# Machine-learning estimates

compound & space group & theory & predicted gap at face [eV] \\
\hline
Cu$_{3}$CdSi$_{4}$O$_{12}$(110) slab & Im$\bar{3}$ & ML-r2SCAN+U & 0.89 \\